ML-r2SCAN shifted to the HSE06 gap gives Ba2Mg10Np3Cu6S21 (R3m) a limiting efficiency of a 0.5-micrometre-thick solar cell based on the direct absorption spectrum of 21 %.